Ga2ScY [Amm2, #38] | ML-r2SCAN meta-GGA | estimated bandgap energy: 0.00 eV